# Output of a DFT surrogate for materials that may not exist (not simulated directly)

## TaTlTeO6 (space group P312, #149)
ML-DFT (r2SCAN) results
electron effective mass m*: 0.63 m₀

## β-Al0.75In0.25GaO3/β-Al0.5In0.5GaO3 on β-Al1.5Ga0.5O3(010)
an ML model of a dielectric-dependent hybrid + spin-orbit coupling results
remark: this method failed a lab check
E_c(β-Al0.5In0.5GaO3) - E_c(β-Al0.75In0.25GaO3): -0.71 eV

## Ga8NiCo2 (space group Cmmm, #65)
ML-DFT (r2SCAN) results
E_form: -0.18 eV per atom

## Nb2FeNa2RbO8 (01-11) surface (space group P-3m1, #164)
ML-DFT (r2SCAN) results
γ_surf: 0.58 J/m^2

## Ca impurity in Rh at T = 900 K
ML-DFT (r2SCAN) results
GB segregation free energy: -1.17 eV

## diiron phosphide (Fe2P) (space group Amm2, #38), (102) facet
ML-DFT (r2SCAN) results
γ_surf: 1.52 J/m^2

## Rh(001) bonded to NbC(001)
ML-r²SCAN+rVV10 results
remark: this method failed a lab check
interface separation energy: 3.90 J/m^2

## rhodium (Rh), dilute Te impurity
ML-DFT (r2SCAN) results
enthalpy of dissolution of the solute from its elemental form: 0.37 eV

## AuNa3I6 (space group P2_1/c, #14)
ML-r²SCAN+rVV10 results
shear modulus: 6.6 GPa

## cesium metavanadate (CsVO3) (space group Pa-3, #205)
ML-r²SCAN+rVV10 results
directionally averaged lattice thermal conductivity κ_l at 300 K for a monoisotopic composition (Peierls–Boltzmann equation, r2SCAN): 0.85 W m⁻¹ K⁻¹

## CoCaLaSi3 (space group Fmmm, #69)
ML-DFT (r2SCAN) results
predicted band gap E_g: 0.00 eV

## Hf12Ta4W3C19 (space group R-3m)
ML-DFT (r2SCAN) results
resistivity ρ at 300 K: 43.0 μΩ cm

## 1L SnO/Au(111)
ML-r²SCAN+rVV10 results
unrelaxed separation energy per unit area: 1.12 J/m^2

## VCd2Cs3S6 (space group C2/c, #15), Cd-site Na
an ML model of the study of a defect (r²SCAN+rVV10, against HSE06's band edges, with one trapped carrier's self-interaction removed) results
remark: further charges may be stable
formation energy of the defect with the Fermi level at mid-gap, under growth conditions that favour it: 0.46 eV

## CaHg2O2 (space group P4_2/mnm, #136)
ML-DFT (r2SCAN) results
E_form: -1.43 eV per atom

## GdLa2GeO5N (space group P-1, #2)
ML-DFT (r2SCAN) results
bulk modulus: 125 GPa